These calculated values have been blurred a little, so none is exact

CdTe, P_Te–V_Te complex carrying total charge +1, zinc-blende by approximate r2SCAN -> kinetic barrier to long-range diffusion (in all three dimensions) 2.87 eV